# Properties predicted by machine learning (not calculations)

Formula & Symmetry & Method & Total density of states (TDOS) at E$_F$ [per eV per atom] \\
\hline
ZrV3FeGe2 & P-3m1 & ML-r2SCAN & 0.504 \\
Ta24In7Bi & Fmmm & ML-r2SCAN & 0.95 \\
Bi$_2$Hg$_3$P$_6$Pd$_4$Sr$_2$ & Pmc2$_1$ & ML-r2SCAN+rVV10 & 0.278 \\
Be$_6$O$_2$Ti & P$\bar{6}$2m & ML-r2SCAN & 0.167 \\
La$_6$O$_{26}$Sr$_{21}$ & Imm2 & ML-r2SCAN & 0.172 \\
Eu$_5$Ni$_2$ & C2/c & ML-r2SCAN & 0.84 \\
Ir$_{12}$RuV$_3$ & P4/mmm & ML-r2SCAN & 0.69 \\
Ge$_2$Mg$_3$Se$_4$Y$_2$ & R$\bar{3}$m & ML-r2SCAN+rVV10 & 0.116 \\
In$_3$Ni$_{12}$Pt & Pmma & ML-r2SCAN & 0.87 \\
Bi$_3$Ru$_2$ & R$\bar{3}$c & ML-r2SCAN & 0.72 \\
Al$_4$Fe$_{19}$Pt$_2$Sc$_6$ & R$\bar{3}$m & ML-r2SCAN & 0.67 \\
CuIrLu & P$\bar{6}$2m & ML-r2SCAN & 0.439 \\
B$_3$Ir$_4$La$_8$N & P$\bar{4}$m2 & ML-r2SCAN+rVV10 & 0.63 \\
NiSi2Sb & P3m1 & ML-r2SCAN+rVV10 & 0.254 \\
Ge$_2$IrLaSb & C2/m & ML-r2SCAN & 0.332 \\
Ba3Ge5C20Cl2F2 & P-62m & ML-r2SCAN+rVV10 & 0.118 \\